## a-Al$_2$O$_3$/largely disordered Pd$_3$Ir interface, with 2 interfacial O atoms per nm²
ML-r2SCAN results
remark: a learned potential made the glass
work of adhesion W$_{ad}$ for rigid separation: 1.58 J m-2

## a-Al$_2$O$_3$/Cr$_3$Zr interface
ML-r2SCAN results
remark: a learned potential made the glass
work of adhesion W$_{ad}$ for rigid separation: 2.98 J m-2

## Lu3Pd on amorphous Al2O3 with 4.5 O/nm² between them
ML-r2SCAN results
remark: a learned potential made the glass
work of adhesion W$_{ad}$ for rigid separation: 3.75 J m-2

## a-SiO$_2$/InCa interface
ML-r2SCAN results
remark: a learned potential made the glass
work of adhesion W$_{ad}$ for rigid separation: 1.92 J m-2

## crystalline Zr3WN4 on amorphous Al2O3
ML-r2SCAN results
remark: a learned potential made the glass
work of adhesion W$_{ad}$ for rigid separation: 1.18 J m-2

## a-HfSiO$_4$/Mo$_3$Lu interface
ML-r2SCAN results
remark: a learned potential made the glass
work of adhesion W$_{ad}$ for rigid separation: 2.29 J m-2

## a-SiO$_2$/PdTi interface
ML-r2SCAN results
remark: a learned potential made the glass
work of adhesion W$_{ad}$ for rigid separation: 1.71 J m-2

## a-SiO$_2$/AuRh interface
ML-r2SCAN results
remark: a learned potential made the glass
work of adhesion W$_{ad}$ for rigid separation: 0.10 J m-2